Machine-learned estimates follow: all values approximate what the named method would give, and none is a calculation or measurement. Some random noise has been added.

With estimated HSE06, the pair dissociation energy (energy needed to split the neutral pair into isolated neutral defects) for a defect pair in SiGe, ordered as zinc blende (the real alloy is random) with Pd on the Ge sublattice next to P on the Si sublattice is 1.8 eV.
For tetragonal zirconia-type HfO2(001) covered first with 9.2 atoms of C per square nanometre and then with Ta(110) (remark: this method failed a lab check: a work of adhesion's change between two substrates), we find the estimated r2SCAN+rVV10 film-substrate work of separation (including relaxation, with the impurity remaining on the surface where it is more stable) to be 1.4 J/m².
For the neutral-pair binding energy of SiGe (F-43m) containing a single As atom replacing Si and the Al_i defect as nearest neighbours, estimated HSE06 yields about 0.1 eV.
The short answer is that the estimated r2SCAN interfacial segregation energy for an interface between Pd (fcc) and Si(111) containing the O_i defect (remark: an idealized interface) is -0.2 eV.
For one Mn atom in an interstitial position located at the Si(001)/HfGe2 boundary (remark: an idealized interface), the estimated r2SCAN segregation energy (minimum dopant energy over interface sites minus its energy within the semiconductor) is about -2.4 eV.
Based on estimated HSE06, the binding energy (separated minus paired, all defects neutral) for a complex of P substituting for O and one F atom in place of a host O atom at nearest-neighbour separation in fluorite CeO2 is estimated at about 2.25 eV.
For the Hf interstitial bound to the Ge2V cluster in Si, the estimated HSE06 interstitial detachment energy (cost of moving the added interstitial far from the cluster, all species neutral) is 2.6 eV.
Using estimated r2SCAN, we find that the relaxed separation work for a layer of Sn(100) on a substrate of RuB2(210) (ruthenium diboride structure) with Mn at a dose of 5.1e14 cm^-2 sandwiched between them (remark: not checked against measurements) is 2.52 J/m².
If you need the binding energy for the first-neighbour pair formed by substitutional Cu and a single H interstitial in Si (Fd-3m) (remark: all defects neutral), estimated HSE06 gives 1.8 eV.
Going by estimated HSE06, the incremental binding energy (separate cluster and interstitial minus the combined complex, all neutral) for the Li interstitial bound to a dopant-vacancy complex of composition SeV in germanium should be 2.01 eV.
Property: minimum segregation energy (interface minus semiconductor interior, at the most favourable site); system: an interface between YH2 (relaxed from COD 9009050) and Si(001) containing Ta at an interstitial site (remark: an idealized interface); estimated r2SCAN value: -2.3 eV.
